Predictions of a model fitted to DFT for real and hypothetical materials:

ML-DFT (r2SCAN) run on VTi4Sb2S4 (#164) finished: free-carrier plasma frequency = 2.21 eV
ML-r²SCAN, quasi-harmonic to first order run on Sn2Y5Se5 (#139) finished: mean linear thermal expansion coefficient at room temperature from r2SCAN = 12.0 ppm/°C
ML-r²SCAN with HSE06 band edges run on interface between Ti3Cu4 and 4H-SiC (0001) (remark: this method failed a lab check) finished: n-type SBH = 1.22 eV
ML-DFT (r2SCAN) run on F dissolved in Co (hcp) at 600 K finished: free energy of solute segregation to grain boundaries = -1.13 eV
ML-r²SCAN+U run on MnCaP2O7(100) (#2), from the bulk band edges finished: ionization potential (IP) = 7.20 eV
ML-DFT (r2SCAN) run on interface between Sc5Si3 and AlGaN2 (000-1) finished: interface energy per unit area = -0.58 J m⁻²
ML-HSE06 on a learned potential's paths run on PdBe6O8 (#225), beryllium vacancy migration, ion charge: 2, path: the easiest finished: diffusion barrier = 1.05 eV
ML-DFT (r2SCAN) run on IrScY (#62) finished: modulus of rigidity (G) = 22.3 GPa
ML-r²SCAN+rVV10 on a learned potential's paths run on CdS (F-43m), S migration by the interstitial mechanism, path: the easiest finished: diffusion barrier = 0.42 eV
ML-r²SCAN with HSE06 band edges run on Mg2Ba3P2SeO (#36), barium-on-selenium antisite (BaSe) (remark: further charges may be stable) finished: (+1/0) defect level above the top of the valence band = 1.68 eV
ML-r²SCAN+rVV10 run on IrGe4As3 (#1) finished: modulus of rigidity (G) = 72 GPa
ML-HSE06 with spin–orbit coupling run on junction between GaP and In0.125Al0.25Ga0.625As grown on AlP(001) (remark: this method failed a lab check) finished: conduction band offset Ec(In0.125Al0.25Ga0.625As) − Ec(GaP) = -0.09 eV
an ML model of an optimally tuned hybrid run on AlMg3N3 (#14) finished: predicted band gap = 4.25 eV
ML-r²SCAN+rVV10 with HSE06 band edges run on V5Si3 (110) deposited on LaScO3 (100), coincidence cell 2 (remark: this method failed a lab check) finished: n-type SBH = 1.66 eV
ML-r²SCAN+rVV10 run on C2H4AgN3Sb2 (#14) finished: effective mass of a hole (m*h) = 0.83 m_e
ML-r²SCAN+rVV10 run on glassy Al0.4Si0.35P0.25O1.93 (remark: a learned potential made the glass) finished: mass density ρm = 2.44 g/cm3
ML-DFT (r2SCAN) run on Tm4ZrN5 (I4/m) finished: bulk resistivity at room temperature = 17.3 μΩ cm
ML-DFT (r2SCAN) run on SrNd6Po4Sb2Te7 (P4/mmm) finished: average linear thermal expansivity at room temperature = 13.2 ppm/°C
ML-r²SCAN+rVV10 run on glassy Ta0.73Sr0.16Ba0.11O2.095 (remark: a learned potential made the glass) finished: Young's modulus = 75 GPa
ML-DFT (r2SCAN) run on amorphous B65La19Al11Zn5 oxide (remark: a learned potential made the glass) finished: static dielectric constant = 8.8
ML-r²SCAN+U run on Pb2HfO4 (R-3m) (remark: without LO-TO splitting) finished: highest-frequency Γ mode without LO–TO splitting = 696 1/cm
an ML model of a dielectric-dependent hybrid with spin–orbit coupling run on junction between Ca0.5Pb0.5Zr0.5Hf0.5O3 and KTa0.25Nb0.75O3 grown on LaScO3(001) (remark: this method failed a lab check) finished: conduction band offset Ec(KTa0.25Nb0.75O3) − Ec(Ca0.5Pb0.5Zr0.5Hf0.5O3) = -2.38 eV
ML-DFT (r2SCAN) run on Y2ScCBi (#123) finished: free-carrier plasma frequency = 3.97 eV
ML-DFT (r2SCAN) run on Zr5In2C3H2(0001) (#156) finished: surface energy per unit area = 0.69 J m⁻²